{"formula": "ZrNi3 in contact with 4H-SiC(000-1)", "xc": "ML-r2SCAN meta-GGA", "interfacial energy σ [J/m^2]": 1.32}
{"formula": "a-Cr90Zr10 (at.%)", "xc": "ML-r2SCAN meta-GGA", "remark": "a learned potential made the glass", "density [g cm⁻³]": 6.50}
{"formula": "melt-quenched amorphous Al0.68Te0.28Ca0.04O0.81N0.54", "xc": "ML-r2SCAN with HSE06's shift", "remark": "a learned potential made the glass; this method failed a lab check", "estimated Tauc-plot optical bandgap [eV]": 3.36}
{"formula": "rhombohedral Y2SbTeCl", "sg": "R3m, No. 160", "xc": "ML-HSE06 hybrid DFT", "estimated band gap E_g [eV]": 0.83}
{"formula": "rhombohedral LaCu3O6", "sg": "R-3m, No. 166", "case": "(10-17) face, from the bulk band edges", "xc": "ML-r2SCAN+U", "ionisation energy [eV]": 6.08}
{"formula": "monoclinic CaZnSi2O6", "sg": "C2/c, No. 15", "case": "(010) face", "xc": "ML-r2SCAN meta-GGA", "ionisation energy [eV]": 7.23}
{"formula": "NaSmUO5", "sg": "P21/c", "case": "(001) surface", "xc": "ML-r2SCAN meta-GGA", "remark": "4f levels left out", "ionisation energy [eV]": 5.65}
{"formula": "triclinic Ga3AlO6", "sg": "P-1, No. 2", "case": "substitutional Mg impurity at the Al site (Mg_Al)", "xc": "ML-r2SCAN with HSE06 band edges", "remark": "further charges may be stable", "E(0/-) - E_VBM [eV]": 1.24}